{"formula": "PtSe2(0001) [P-3m1]/Ag2O(110) [Pn-3m]", "xc": "ML-r2SCAN+rVV10 with HSE06 band edges", "remark": "this method failed a lab check", "φBn [eV]": 0.57}
{"formula": "Mg2Se3O8", "sg": "C2/c", "xc": "ML-HSE06", "estimated VBM–CBM gap [eV]": 5.43}
{"formula": "Bi6ZrO8(PO4)2", "sg": "C2", "case": "Fe-for-Zr substitution", "xc": "ML-HSE06", "remark": "further charges may be stable", "(0/1-) charge transition level above the VBM [eV]": 0.69}
{"formula": "non-crystalline Si-Ta-Sc-O (cation ratio Si:Ta:Sc = 50:35:15)", "xc": "ML-HSE06", "remark": "a learned potential made the glass", "estimated Eg including tail states [eV]": 5.11}
{"formula": "amorphous SiO2/HfO2 with an oxide layer of Ra", "xc": "ML-r2SCAN", "remark": "a learned potential made the glass; this method failed a lab check; the HfO2 is largely crystalline", "Vth change [V]": -1.120}
{"formula": "CdGaSbTe", "sg": "R3m", "case": "Te antisite on the Sb site", "xc": "ML-r2SCAN+rVV10 with HSE06 band edges", "remark": "further charges may be stable", "(1+/0) charge transition level above the VBM [eV]": 0.79}
{"formula": "Pt5S4", "sg": "P21/c", "xc": "ML-r2SCAN+rVV10", "ΔEf [eV per atom]": -0.43}
{"formula": "non-crystalline germanium-arsenic-antimony-selenium (9 at.% Ge, 6 at.% As, 16 at.% Sb and 69 at.% Se)", "xc": "an ML model of a learned potential", "density [g/cm³]": 4.58}